Estimated by a model fitted to DFT

| formula | case | functional | remark | transition level below conduction band (+1/-1) [eV] |
|---|---|---|---|---|
| polar orthorhombic HfO2 | C on Hf's site next to Ta on Hf's site | ML-predicted HSE06 | shallow levels aren't counted | 1.92 |